Approximate values from a learned model for possibly hypothetical materials:

With ML-r2SCAN, we obtain for TaScPb2O6 in Fm-3m, No. 225 a static εr of 180.
With ML-r2SCAN, we obtain for MnInBO3N in P3, No. 143 a shear modulus of 59 GPa.
Calculations on AlSi23C23N in Cm, No. 8 (300 K) with ML-r2SCAN yield a lattice thermal conductivity κ_pure of isotopically pure material of 265 W m⁻¹ K⁻¹.
With ML-r²SCAN+rVV10 with HSE06 band edges, we obtain for an As_Ga center in ordered Ga0.8Al0.2As in R3m, No. 160 (remark: further charges may be stable) a transition level ε(+1/0) measured from the VBM of 0.83 eV.
Calculations on MoCuCa3O7 in Cm, No. 8 with ML-r²SCAN+U yield a formation energy per atom of -2.53 eV/atom.
With ML-r2SCAN, we obtain for Ca4UH12 in P212121 an effective mass of electrons of 8.2 m_0.
With ML-r2SCAN, we obtain for a CoPt2La2(010) slab in Cmmm, No. 65 a vacuum work function of 3.06 eV.
With ML-r2SCAN, we obtain for the (10-10) surface of Zr4Ta7TiW12 in P-62m a vacuum work function of 4.08 eV.
With ML-r²SCAN with HSE06 band edges, we obtain for the ZrRu/ZnO(000-1) metal-semiconductor junction (remark: this method failed a lab check) an n-type SBH of 0.19 eV.
Calculations on a Ni9Sr2Ge(151) slab in Cmmm, No. 65 with an ML model of the study of adsorption in HSE06+D4 (starting from r²SCAN's structures) yield a H* adsorption energy ΔE_ads (hybrid DFT, HSE06+D4) of -1.09 eV.
Calculations on the LaRu2/AlN(10-10) metal-semiconductor junction with ML-r²SCAN with HSE06 band edges (remark: this method failed a lab check) yield an n-type SBH of 2.94 eV.
With ML-r²SCAN with HSE06 band edges, we obtain for a K_Ba center in InAgBa4O6 in Cmcm, No. 63 (remark: further charges may be stable) a transition level ε(0/-1) measured from the VBM of 0.42 eV.
Calculations on BaMgSiO4 in Pnma, No. 62 with ML-r²SCAN+U yield an effective mass of electrons of 0.45 m_0.
Calculations on an In2Ir4Ta3Sb3(100) slab in P-43m, No. 215 with ML-r²SCAN+rVV10 yield an ionization potential of 4.25 eV.
With ML-r²SCAN+rVV10, we obtain for Hg6La2SeI3F7 in R-3m, No. 166 a shear modulus of 13.0 GPa.
Calculations on the ZrRuSi/ZnO(10-10) metal-semiconductor junction with ML-r²SCAN with HSE06 band edges (remark: this method failed a lab check) yield an n-type SBH of -0.17 eV.
With ML-r2SCAN, we obtain for AlZn5Re in Immm, No. 71 a shear modulus of 63 GPa.
Calculations on C12H8CuP4Al2 in Cm with ML-HSE06 yield an estimated electronic band gap of 2.29 eV.
With ML-r²SCAN+rVV10, we obtain for Sn8NbSb7Br32 in C2/m, No. 12 a mh* of 5.5 m_0.
Calculations on amorphous Zn0.65W0.28Si0.07Ox with ML-r²SCAN with HSE06's shift (remark: a learned potential made the glass; this method failed a lab check) yield an estimated Tauc gap energy ET of 4.00 eV.
Calculations on 1L PtTe2 in contact with CoSi2(110) with ML-r²SCAN+rVV10 yield a work of adhesion W_adh for rigid separation of 1.15 J m⁻².
Calculations on ReY3O8 in P2_1/c, No. 14 with ML-r2SCAN yield an effective mass of electrons of 3.2 m_0.
With ML-r2SCAN, we obtain for Ga4CrPu9Se2S6 in C2, No. 5 an intrinsic resistivity at 300 K of 154 micro-ohm cm.
With ML-HSE06 + spin-orbit coupling, we obtain for In0.375Al0.1875Ga0.4375As/Al0.125Ga0.875Sb on AlAs0.125Sb0.875(001) (remark: this method failed a lab check) a valence-band offset (first layer minus the second layer) of -0.42 eV.
With ML-r²SCAN+rVV10, we obtain for bilayer PdSiTe (remark: this method failed a lab check) a W_sep of 0.441 J m⁻².
Calculations on a film of MgAu(110) [Pm-3m] on CaS(100) [Fm-3m] with ML-r²SCAN+rVV10 (remark: this method failed a lab check) yield an ideal work of separation of 0.67 J m⁻².
Calculations on Nb2ScZnN5 in R-3m, No. 166 with ML-r2SCAN yield a shear modulus of 85 GPa.
With ML-HSE06, we obtain for TcTa2Ba4O12 in P1, No. 1 an estimated electronic band gap of 1.86 eV.
Calculations on MnCu2Te3 in Imm2, No. 44 with ML-r2SCAN yield a formation energy per atom of -0.22 eV/atom.
Calculations on a film of YAg(111) [Pm-3m] on Zn2SnO4(010) [Imma] [spinel (110)] with ML-r²SCAN+rVV10 (remark: this method failed a lab check) yield an ideal work of separation of 4.46 J m⁻².
With ML-HSE06, we obtain for ZnSeO3·Ag2O in P2_1/c, No. 14 a high-frequency dielectric constant ε∞ of 3.87.
With ML-r2SCAN, we obtain for a Nb15Ti14N32(331) slab in Fm-3m, No. 225 a vacuum work function of 3.70 eV.